Cu7GaIn2 (Cmmm, No. 65)
functional: ML-DFT-r2SCAN
plasmonic FOM (−Re ε/Im ε) at 633 nm: 1.26

Y2TiNi3 (R-3m, No. 166)
functional: ML-DFT-r2SCAN
plasmonic FOM (−Re ε/Im ε) at 633 nm: 0.06

Mg3Al2Sc3 (Cmcm, No. 63)
functional: ML-DFT-r2SCAN
plasmonic FOM (−Re ε/Im ε) at 633 nm: 0.30

Pd5As3 (I-43m, No. 217)
functional: ML-DFT-r2SCAN
plasmonic FOM (−Re ε/Im ε) at 633 nm: 0.36

AgZn6Co5 (C2/m, No. 12)
functional: ML-DFT-r2SCAN
plasmonic FOM (−Re ε/Im ε) at 633 nm: 0.29

Y6CoPd5 (Cmmm, No. 65)
functional: ML-DFT-r2SCAN
plasmonic FOM (−Re ε/Im ε) at 633 nm: 0.44

PdHf2 (Fm-3m, No. 225)
functional: ML-r2SCAN+rVV10
plasmonic FOM (−Re ε/Im ε) at 633 nm: 0.09

Ba2Hf6MgNi6Sn11 (Pmmm, No. 47)
functional: ML-DFT-r2SCAN
plasmonic FOM (−Re ε/Im ε) at 633 nm: 0.00

Hf2MgIr (Cmcm, No. 63)
functional: ML-DFT-r2SCAN
plasmonic FOM (−Re ε/Im ε) at 633 nm: 0.05

PtCu2Zn6 (P-3m1, No. 164)
functional: ML-DFT-r2SCAN
plasmonic FOM (−Re ε/Im ε) at 633 nm: 0.87

CuNiGa2 (I4/mmm, No. 139)
functional: ML-DFT-r2SCAN
plasmonic FOM (−Re ε/Im ε) at 633 nm: 0.33

ScGa4Co3Pd6Pt10 (P1, No. 1)
functional: ML-DFT-r2SCAN
plasmonic FOM (−Re ε/Im ε) at 633 nm: 0.17

NiPdPt2 (P4/mmm, No. 123)
functional: ML-DFT-r2SCAN
plasmonic FOM (−Re ε/Im ε) at 633 nm: 0.85

SrPt5Rh2 (Immm)
functional: ML-DFT-r2SCAN
plasmonic FOM (−Re ε/Im ε) at 633 nm: 0.54

LaCo2S3 (I4/mmm)
functional: ML-DFT-r2SCAN
plasmonic FOM (−Re ε/Im ε) at 633 nm: 0.02

CrSbNi6 (P4/mmm, No. 123)
functional: ML-DFT-r2SCAN
plasmonic FOM (−Re ε/Im ε) at 633 nm: 0.37

Ba5AuZn4 (P4/mmm, No. 123)
functional: ML-DFT-r2SCAN
plasmonic FOM (−Re ε/Im ε) at 633 nm: 0.36

Sr2CoRh3Sn4 (P-4m2, No. 115)
functional: ML-DFT-r2SCAN
plasmonic FOM (−Re ε/Im ε) at 633 nm: 0.49

Pd6SiSn2 (P-62m)
functional: ML-DFT-r2SCAN
plasmonic FOM (−Re ε/Im ε) at 633 nm: 0.06

MgTa3O8 (Immm, No. 71)
functional: ML-DFT-r2SCAN
plasmonic FOM (−Re ε/Im ε) at 633 nm: 0.00

Zr5Be2Pt (I4/mcm, No. 140)
functional: ML-DFT-r2SCAN
plasmonic FOM (−Re ε/Im ε) at 633 nm: 0.28

CaLa2Fe2Ir7 (R-3m, No. 166)
functional: ML-DFT-r2SCAN
plasmonic FOM (−Re ε/Im ε) at 633 nm: 0.29

Ga6PtAu5 (Cmmm)
functional: ML-DFT-r2SCAN
plasmonic FOM (−Re ε/Im ε) at 633 nm: 0.99

ZrFe2Sb3Pd6 (R-3m, No. 166)
functional: ML-DFT-r2SCAN
plasmonic FOM (−Re ε/Im ε) at 633 nm: 0.14

CaNi9Zn2 (I41/amd, No. 141)
functional: ML-DFT-r2SCAN
plasmonic FOM (−Re ε/Im ε) at 633 nm: 0.42

Y17V12 (C2/m, No. 12)
functional: ML-DFT-r2SCAN
plasmonic FOM (−Re ε/Im ε) at 633 nm: 0.03

Mg4CuHg2 (R-3m, No. 166)
functional: ML-DFT-r2SCAN
plasmonic FOM (−Re ε/Im ε) at 633 nm: 0.54

Cu3Ni9GeP3 (P-1, No. 2)
functional: ML-DFT-r2SCAN
plasmonic FOM (−Re ε/Im ε) at 633 nm: 0.17

Zn2Ge (Cmcm)
functional: ML-DFT-r2SCAN
plasmonic FOM (−Re ε/Im ε) at 633 nm: 0.27

BaGa6Si (P4/mmm, No. 123)
functional: ML-DFT-r2SCAN
plasmonic FOM (−Re ε/Im ε) at 633 nm: 0.11

La2In2CoIr (Pnma, No. 62)
functional: ML-DFT-r2SCAN
plasmonic FOM (−Re ε/Im ε) at 633 nm: 0.01

Pt7Cd5 (C2/m, No. 12)
functional: ML-r2SCAN+rVV10
plasmonic FOM (−Re ε/Im ε) at 633 nm: 0.33